Estimates, from a fitted model

# ML-estimated Debye temperature [K]; ML-estimated thermal conductivity [W/(m K)]; ML-estimated mean atomic volume [Å³]
intermetallic Ni0.97Re0.03 450 85 11.0
La2Si5Re3 350 4.78 18.0
orthorhombic chromium silicide (Cr3Si7) (Cmcm) 790 10.0 12.2
FeGa2Os (Fm-3m) 330 10.3 13.6
monoclinic NbB2Pt2 (Cc) 280 16.3 11.8
rhombohedral scandium silver selenide (ScAgSe2) (R3m) 210 1.06 22
Mn3Pb 230 3.39 16.9
Cs3Zn2SbO6 250 1.09 18.6
GdTi9.2Ga2.8 370 5.9 17.8
Ge12TeRh4 310 4.29 17.7
intermetallic Al0.86Co1.14 540 21.6 12.0
Ta4Ni3Te16 170 8.6 26
intermetallic Pr(Al3Ir)4 400 12.1 16.2
SiTe 220 3.89 27
praseodymium iron silicide (Pr2Fe3Si8) 500 6.5 15.7
Rb2Te2Pt 150 1.07 35